Machine-learning estimates for known or invented materials

When a Td-MoTe₂ contact to 1L MoSi₂N₄ is calculated with ML-r2SCAN+rVV10 with HSE06 band edges (remark: this method failed a lab check), the electron barrier is 1.03 eV.
When a Pd (110) contact to 1L MoTe₂ is calculated with ML-r2SCAN+rVV10 with HSE06 band edges (remark: this method failed a lab check), the electron barrier is 0.85 eV.
When a Sn (101) contact to 1L MoSSe (Se side down) is calculated with ML-r2SCAN+rVV10 with HSE06 band edges (remark: this method failed a lab check), the electron barrier is 0.88 eV.
We ran ML-r2SCAN+rVV10 with HSE06 band edges on a Ni (100) contact to 1L PbI₂ (remark: this method failed a lab check) and found that its electron barrier is 1.00 eV.
When a Cr (100) contact to 1L ZrNCl is calculated with ML-r2SCAN+rVV10 with HSE06 band edges (remark: this method failed a lab check), the electron barrier is -0.17 eV.
We ran ML-r2SCAN+rVV10 with HSE06 band edges on a WSi₂ (110) contact to 1L BiOCl (remark: this method failed a lab check) and found that its electron barrier is -0.42 eV.
When an Ag (110) contact to 1L PdSe₂ is calculated with ML-r2SCAN+rVV10 with HSE06 band edges (remark: this method failed a lab check), the electron barrier is 0.69 eV.
When a ZrSiS contact to 1L MoTe₂ is calculated with ML-r2SCAN+rVV10 with HSE06 band edges (remark: this method failed a lab check), the electron barrier is 1.06 eV.
We ran ML-r2SCAN+rVV10 with HSE06 band edges on an AuAl₂ (111) contact to 1L antimonene (remark: this method failed a lab check) and found that its electron barrier is 0.73 eV.
We ran ML-r2SCAN+rVV10 with HSE06 band edges on a Ti₃C₂Cl₂ contact to 1L WSe₂ (remark: this method failed a lab check) and found that its electron barrier is 1.14 eV.
When a Ti₃C₂Cl₂ contact to 1L WSi₂N₄ is calculated with ML-r2SCAN+rVV10 with HSE06 band edges (remark: this method failed a lab check), the electron barrier is 1.90 eV.
When monolayer PtTe2 on Pd(100) is calculated with ML-r2SCAN+rVV10 with HSE06 band edges (remark: this method failed a lab check), the electron barrier is 1.01 eV.
We ran ML-r2SCAN+rVV10 with HSE06 band edges on a Zn (0001) contact to 1L WSSe (S side down) (remark: this method failed a lab check) and found that its electron barrier is 0.37 eV.
We ran ML-r2SCAN+rVV10 with HSE06 band edges on a Cd (0001) contact to 1L ZrNCl (remark: this method failed a lab check) and found that its electron barrier is 0.12 eV.
When a Bi (01-12) contact to 1L WS₂ is calculated with ML-r2SCAN+rVV10 with HSE06 band edges (remark: this method failed a lab check), the electron barrier is 0.52 eV.
When monolayer TiS3 on Y(10-10) is calculated with ML-r2SCAN+rVV10 with HSE06 band edges (remark: this method failed a lab check), the electron barrier is 0.00 eV.
We ran ML-r2SCAN+rVV10 with HSE06 band edges on monolayer SnS on Al(111) (remark: this method failed a lab check) and found that its electron barrier is 0.84 eV.
When a graphite contact to 1L TiS₃ is calculated with ML-r2SCAN+rVV10 with HSE06 band edges (remark: this method failed a lab check), the electron barrier is 0.30 eV.
When monolayer Bi2Te3 on TiN(110) is calculated with ML-r2SCAN+rVV10 with HSE06 band edges (remark: this method failed a lab check), the electron barrier is -0.88 eV.
We ran ML-r2SCAN+rVV10 with HSE06 band edges on a PtTe₂ contact to 1L GaTe (remark: this method failed a lab check) and found that its electron barrier is 0.79 eV.
When a Mg (0001) contact to 1L SnS₂ is calculated with ML-r2SCAN+rVV10 with HSE06 band edges (remark: this method failed a lab check), the electron barrier is 0.50 eV.
When a Rh (110) contact to 1L MoSe₂ is calculated with ML-r2SCAN+rVV10 with HSE06 band edges (remark: this method failed a lab check), the electron barrier is 0.87 eV.
We ran ML-r2SCAN+rVV10 with HSE06 band edges on a Sc (0001) contact to 1L PtSe₂ (remark: this method failed a lab check) and found that its electron barrier is 1.38 eV.
When monolayer HfSe2 on Zn(0001) is calculated with ML-r2SCAN+rVV10 with HSE06 band edges (remark: this method failed a lab check), the electron barrier is 0.22 eV.
When a TaN (100) contact to 1L ZrSe₃ is calculated with ML-r2SCAN+rVV10 with HSE06 band edges (remark: this method failed a lab check), the electron barrier is 0.25 eV.
We ran ML-r2SCAN+rVV10 with HSE06 band edges on an Al (100) contact to 1L MoSSe (S side down) (remark: this method failed a lab check) and found that its electron barrier is 0.39 eV.
We ran ML-r2SCAN+rVV10 with HSE06 band edges on an IrTe₂ contact to 1L Bi₂Se₃ (remark: this method failed a lab check) and found that its electron barrier is -0.40 eV.
When a Cd (10-10) contact to 1L PtTe₂ is calculated with ML-r2SCAN+rVV10 with HSE06 band edges (remark: this method failed a lab check), the electron barrier is 0.66 eV.
We ran ML-r2SCAN+rVV10 with HSE06 band edges on a Ru (10-10) contact to 1L MoSi₂N₄ (remark: this method failed a lab check) and found that its electron barrier is 0.13 eV.
When a VS₂ contact to 1L ZrSe₃ is calculated with ML-r2SCAN+rVV10 with HSE06 band edges (remark: this method failed a lab check), the electron barrier is 0.90 eV.
When a Pt (110) contact to 1L PdS₂ is calculated with ML-r2SCAN+rVV10 with HSE06 band edges (remark: this method failed a lab check), the electron barrier is 0.79 eV.
We ran ML-r2SCAN+rVV10 with HSE06 band edges on a NbC (100) contact to 1L PtTe₂ (remark: this method failed a lab check) and found that its electron barrier is 0.50 eV.